Surrogate-model predictions

Pm-3m NdZn(110) on Im-3m Ir3Ge7(110); surrogate r²SCAN+rVV10; work of separation 2.65 J/m^2
R-3c LaAlO3(11-20) on F-43m CdSe(110); surrogate r²SCAN+rVV10; work of separation 0.78 J/m^2
P6/mmm HfB2(11-20) on I4/mmm Y2BiO2(001); surrogate r²SCAN+rVV10; work of separation 2.71 J/m^2
cubic titanium nitride (100)/cubic TbHg (100) junction; surrogate r²SCAN+rVV10; work of separation 2.15 J/m^2
cubic vanadium dihydride (111)/cubic LuIr2 (110) junction; surrogate r²SCAN+rVV10; work of separation 3.41 J/m^2
rhombohedral diyttrium carbide (0001)/orthorhombic distrontium germanide (010) junction; surrogate r²SCAN+rVV10 (remark: this method failed a lab check: work of separation); work of separation 1.37 J/m^2
tetragonal molybdenum dioxide (101)/cubic copper(I) bromide (110) junction; surrogate r²SCAN+rVV10 (remark: this method failed a lab check: work of separation); work of separation 0.52 J/m^2
hexagonal titanium aluminum carbide 312 (0001)/cubic lanthanum dihydride (111) junction; surrogate r²SCAN+rVV10; work of separation 2.1 J/m^2
tetragonal iridium oxide (101)/cubic YPt2 (111) junction; surrogate r²SCAN+rVV10; work of separation 4.63 J/m^2
trigonal tantalum hemicarbide (10-10)/orthorhombic barium zinc oxysulfide (110) junction; surrogate r²SCAN+rVV10 (remark: this method failed a lab check: work of separation); work of separation 3.27 J/m^2
Fd-3m YIr2(110) on Imma Zn2SnO4(010) [spinel (110)]; surrogate r²SCAN+rVV10 (remark: this method failed a lab check: work of separation); work of separation 3.72 J/m^2
cubic rhodium (100)/tetragonal CZTS (001) junction; surrogate r²SCAN+rVV10 (remark: this method failed a lab check: work of separation); work of separation 2.19 J/m^2
hexagonal Ti2InN (10-10)/tetragonal MnGa (001) junction; surrogate r²SCAN+rVV10; work of separation 2.05 J/m^2
hafnium oxide (210) (Pca21)/monoclinic HZO (102) [ferroelectric hafnia (210)] junction; surrogate r²SCAN+rVV10; work of separation 3.29 J/m^2
cubic gallium phosphide (100)/tetragonal barium calcium tungstate (110) junction; surrogate r²SCAN+rVV10; work of separation 1.04 J/m^2
cubic lead fluoride (111)/cubic aluminum antimonide (110) junction; surrogate r²SCAN+rVV10; work of separation 0.97 J/m^2
tetragonal ditantalum boride (101)/cubic silver chloride (110) junction; surrogate r²SCAN+rVV10 (remark: this method failed a lab check: work of separation); work of separation 2.49 J/m^2
cubic platinum (110)/cubic lanthanum monoselenide (100) junction; surrogate r²SCAN+rVV10; work of separation 3.15 J/m^2
cubic platinum (100)/monoclinic Sr2Ru3O10 (100) junction; surrogate r²SCAN+rVV10; work of separation 1.55 J/m^2
P63mc AlN(0001)B on R-3c Al2O3(0001); surrogate r²SCAN+rVV10; work of separation 2.47 J/m^2
Fm-3m Be2C(111) on P-3m1 CaMg2N2(0001); surrogate r²SCAN+rVV10; work of separation 0.75 J/m^2
I4/mmm TiAl3(001) on F-43m BeSe(100); surrogate r²SCAN+rVV10 (remark: this method failed a lab check: work of separation); work of separation 2.12 J/m^2
cubic niobium (110)/hexagonal carbon (0001) junction; surrogate r²SCAN+rVV10; work of separation 1.2 J/m^2
P6/mmm LaGa2(10-11) on R-3m Sr2NBr(10-14); surrogate r²SCAN+rVV10 (remark: this method failed a lab check: work of separation); work of separation 0.83 J/m^2
Sn(100) on N-ended Ta2N(0001) (ε-Fe2N structure); surrogate r²SCAN+rVV10 (remark: this method has passed no lab check, and failed one on pairs that react); work of separation 0.98 J/m^2
scheelite-structured lead tungstate (101)/aluminum (001) interface; surrogate r²SCAN+rVV10 (remark: this method failed a lab check: a work of adhesion's change between two substrates); work of separation 0.7 J/m^2
orthorhombic Fe3Al2Si4 (021)/tetragonal Mn2Au (001) junction; surrogate r²SCAN+rVV10; work of separation 3.45 J/m^2
I4/mcm Nb5Si3(101) on I4/mmm KAgO(110); surrogate r²SCAN+rVV10 (remark: this method failed a lab check: work of separation); work of separation 1.89 J/m^2
cubic palladium (100)/monoclinic cobalt monogermanide (110) junction; surrogate r²SCAN+rVV10; work of separation 3.68 J/m^2
hexagonal dihafnium sulfide (10-10)/tetragonal tin (101) junction; surrogate r²SCAN+rVV10; work of separation 1.86 J/m^2
P-3m1 La2O2Se(01-11) on P-1 HfZrO4(101) [baddeleyite (-101)]; surrogate r²SCAN+rVV10; work of separation 1.47 J/m^2
hexagonal SrPd5 (0001)/cubic cobalt (111) junction; surrogate r²SCAN+rVV10; work of separation 3.3 J/m^2